Surrogate-model predictions

MgO, Ga–Ni complex (Ga_O–Ni_i)
functional: ML-predicted HSE06 hybrid DFT
remark: shallow levels aren't counted
transition level ε(3+/2+) measured from the VBM: 1.94 eV

m-HfO2, Nb–Zr complex (Nb_Hf–Zr_Hf)
functional: ML-HSE06 hybrid DFT
remark: shallow levels aren't counted
transition level ε(+/0) measured from the VBM: 3.75 eV

4H-SiC (P63mc), Be on Si's site next to O on Si's site
functional: ML-estimated HSE06 hybrid DFT
pairing energy (positive = bound) for E_F at midgap: 1.23 eV

MoS2 (P63/mmc), migration of the Ta interstitial, bulk 2H, net charge +5
functional: ML-estimated r2SCAN meta-GGA
migration barrier: 1.54 eV

monoclinic ZrO2 (P21/c), C on Zr's site next to interstitial Ni
functional: ML-estimated HSE06 hybrid DFT
remark: shallow levels aren't counted
transition level ε(2-/4-) measured from the VBM: 4.61 eV

α-Al2O3, C–Fe complex (C_O–Fe_Al)
functional: surrogate HSE06 hybrid DFT
pairing energy (positive = bound) for (C_O-Fe_Al)^3+ formed from C_O^3+ + Fe_Al^0: 1.52 eV

HfZrO4 (Pc), Ca on Zr's site next to Y on Hf's site, an ordered alloy
functional: estimated HSE06 hybrid DFT
pairing energy (positive = bound) for neutral pair from neutral constituents: 0.6 eV

GeO2 (P42/mnm), migration of the Ar interstitial, rutile, doubly positive
functional: estimated HSE06 hybrid DFT
migration barrier: 0.98 eV

rhombohedral perovskite AlLaO3, B–K complex (B_La–K_La)
functional: ML-HSE06 hybrid DFT
pairing energy (positive = bound) for (B_La-K_La)^2- formed from B_La^0 + K_La^2-: 0.5 eV

beta-Ga2O3 (C2/m), C–Si complex (C_Ga–Si_Ga)
functional: estimated HSE06 hybrid DFT
pairing energy (positive = bound) for Fermi level at the host's own trapped hole's level: -0.1 eV

Ge, C–Cr complex (C_Ge–Cr_i)
functional: ML-predicted HSE06 hybrid DFT
pairing energy (positive = bound) for neutral pair from neutral constituents: 0.4 eV

ZnGaInO4 (P2/m), N–Se complex (N_O–Se_O), compositionally ordered alloy
functional: estimated HSE06 hybrid DFT
pairing energy (positive = bound) for (N_O-Se_O)^0 formed from N_O^0 + Se_O^0: 0.08 eV